Rough figures, taken from calculations and perturbed at random

4H-SiC, P occupying one Si site directly beside a single P atom replacing Si by approximate HSE06 → binding energy with pair and constituents neutral -0.34 eV
monoclinic HfO2, nearest-neighbor pair of a F_i interstitial and barium at a hafnium site by approximate HSE06 (remark: Ba_Hf–F_i can rearrange into a lower defect; F_i can rearrange into a lower defect) → binding energy (positive if they attract) (Fermi level at mid-gap) 0.57 eV